Properties predicted by machine learning for known or invented materials:

an ML model of a dielectric-dependent hybrid+SOC gives β-In0.5Ga1.5O3/β-Al0.25Ga1.75O3 on β-Al0.5Ga1.5O3(−201) (remark: this method failed a lab check) a conduction band offset of the second layer with respect to the first layer of 0.4 eV. an ML model of a dielectric-dependent hybrid+SOC gives a BaSnO₃/AgNbO₃ heterostructure, pseudomorphic on GdScO₃(001) (remark: this method failed a lab check) a conduction band offset of the second layer with respect to the first layer of -0.1 eV. an ML model of a dielectric-dependent hybrid+SOC predicts that PbSnO3/BaZr0.75Hf0.25O3 on Sr0.5Pb0.5TiO3(001) (remark: this method failed a lab check) has a conduction band offset of the second layer with respect to the first layer of 1.3 eV. an ML model of a dielectric-dependent hybrid+SOC gives a SrSnO₃/CaHf₀.₅Ti₀.₅O₃ heterostructure, pseudomorphic on KTa₀.₅Sb₀.₅O₃(001) (remark: this method failed a lab check) a conduction band offset of the second layer with respect to the first layer of 0.8 eV. an ML model of a dielectric-dependent hybrid+SOC gives a SrTiO₃/K₀.₅Ag₀.₅Nb₀.₅Sb₀.₅O₃ heterostructure, pseudomorphic on NaNbO₃(001) (remark: this method failed a lab check) a conduction band offset of the second layer with respect to the first layer of 0.5 eV. an ML model of a dielectric-dependent hybrid+SOC gives a KTaO₃/LaAl₀.₂₅Sc₀.₇₅O₃ heterostructure, pseudomorphic on Sr₀.₅Pb₀.₅SnO₃(001) (remark: this method failed a lab check) a conduction band offset of the second layer with respect to the first layer of 2.6 eV. an ML model of a dielectric-dependent hybrid+SOC gives a β-AlGaO₃/β-In₀.₂₅Ga₁.₇₅O₃ heterostructure, pseudomorphic on β-AlGaO₃(−201) (remark: this method failed a lab check) a conduction band offset of the second layer with respect to the first layer of -1.0 eV. an ML model of a dielectric-dependent hybrid+SOC predicts that a Sr₀.₅Pb₀.₅Hf₀.₂₅Ti₀.₇₅O₃/BiScO₃ heterostructure, pseudomorphic on SrTiO₃(001) (remark: this method failed a lab check) has a conduction band offset of the second layer with respect to the first layer of 0.9 eV. an ML model of a dielectric-dependent hybrid+SOC predicts that a β-In₀.₅Ga₁.₅O₃/β-AlGaO₃ heterostructure, pseudomorphic on β-Ga₂O₃(010) (remark: this method failed a lab check) has a conduction band offset of the second layer with respect to the first layer of 1.6 eV. an ML model of a dielectric-dependent hybrid+SOC predicts that a PbTiO₃/AgNbO₃ heterostructure, pseudomorphic on LaScO₃(001) (remark: this method failed a lab check) has a conduction band offset of the second layer with respect to the first layer of -0.4 eV. an ML model of a dielectric-dependent hybrid+SOC predicts that a β-Al₁.₂₅Ga₀.₇₅O₃/β-In₀.₂₅Ga₁.₇₅O₃ heterostructure, pseudomorphic on β-Al₀.₅Ga₁.₅O₃(001) (remark: this method failed a lab check) has a conduction band offset of the second layer with respect to the first layer of -1.3 eV. an ML model of a dielectric-dependent hybrid+SOC predicts that Ba0.5Pb0.5ZrO3/Ba0.5Pb0.5Hf0.75Ti0.25O3 on SrZr0.5Sn0.5O3(001) (remark: this method failed a lab check) has a conduction band offset of the second layer with respect to the first layer of -0.6 eV.